Surrogate-model predictions

ML-r2SCAN+rVV10 predicts that cesium fluoride (110) on top of titanium dioxide (101) (I4_1/amd) has a work of separation W_sep of 0.84 J/m^2.